Machine-learning estimates, not calculations

ML-r2SCAN+rVV10 predicts that W(110) [Im3̄m] on top of hexagonal Sc₅Si₃(0001) has a work of separation of 4.06 J/m².
ML-r2SCAN+rVV10 predicts that cubic ThRh₃(100) on top of trigonal SrZn₂As₂(101̄1) (remark: this method failed a lab check: work of separation) has a work of separation of 3.03 J/m².
ML-r2SCAN+rVV10 gives tetragonal RbAlF₄(001) on top of tetragonal K₂PtCl₄(001) a work of separation of 0.6 J/m².
ML-r2SCAN+rVV10 predicts that rhombohedral Sr₃P₂O₈(011̄2) on top of cubic BN(110) has a work of separation of 1.09 J/m².
ML-r2SCAN+rVV10 gives cubic Co₂FeAl(100) on top of orthorhombic V₆Si₅(010) a work of separation of 4.64 J/m².
ML-r2SCAN+rVV10 predicts that hexagonal Er(101̄0) on top of tetragonal CoPt(101) has a work of separation of 4.04 J/m².
ML-r2SCAN+rVV10 gives cubic Mo(100) on top of hexagonal Os(101̄0) a work of separation of 5.83 J/m².
ML-r2SCAN+rVV10 gives Cmc21 MoP2(111) on P63/mmc Nd(0001) a work of separation of 2.92 J/m².